Provenance: each value below was estimated by a machine-learned model emulating the named method, and none was calculated or measured. Some random noise has been added.

The estimated r2SCAN number for the interface segregation energy (lowest-energy interface site minus semiconductor bulk site) of Te substituting for Si at the junction of Hf3Ge2 and Si(001) (remark: an idealized interface) is -1.90 eV.
Density functional theory with estimated HSE06 puts the defect binding energy (pair and separate parts all uncharged, positive means bound) for an empty N lattice site directly beside Co occupying one N site in orthorhombic Si2N2O at 1.8 eV.
For the relaxed separation energy per unit area for the Pt3Sn(111)/CaF2(111) (fluorite structure) interface with an amount of S equivalent to 0.67 ML (remark: this method failed a lab check: a work of adhesion's change between two substrates), the estimated r2SCAN+rVV10 value is 0.3 J/m2.
Question: For the 1NN complex of Sr substituting for Al with one C atom in an interstitial position in Al2O3 (C2/m), what is the neutral-pair binding energy (positive when the pair is more stable than its separate neutral parts) in estimated HSE06? Answer: 2.8 eV.
The film-substrate work of separation (including relaxation, with the impurity remaining on the surface where it is more stable) that estimated r2SCAN+rVV10 assigns to Pt(001) deposited over O at a coverage of 3/4 ML on lithium niobate-type LiNbO3(11-20) (remark: this method failed a lab check: a work of adhesion's change between two substrates) is 0.91 J/m².
For a system consisting of Hf0.5Zr0.5O2 in hafnia's polar orthorhombic form, with Hf and Zr in alternate (001) planes containing Pt on the Zr sublattice and a single F interstitial as nearest neighbours (remark: all defects neutral), the estimated HSE06 defect-pair binding energy is 0.8 eV.
We report the estimated r2SCAN dopant segregation energy for one Pd atom in an interstitial position at the buried interface of Mg-covered Si(111) (remark: an idealized interface) as -2.6 eV.
The estimated r2SCAN result for the segregation energy per dopant atom of a single Si atom replacing Ge at an interface site in the Pd2Si/Ge(111) stack (remark: an idealized interface) is -0.18 eV.
